Q: What does ML-r2SCAN+rVV10 give for the ZnTiO₃ (101̄4) (ilmenite structure)/Ga (010) interface (remark: this method failed a lab check)?
A: The work of separation is 0.88 J/m².

Task: estimate the ML-r2SCAN+rVV10 result for the BaO-terminated BaSnO₃ (001) (cubic perovskite structure)/Nb (110) interface (remark: this method failed a lab check).
Answer: work of separation 1.08 J/m²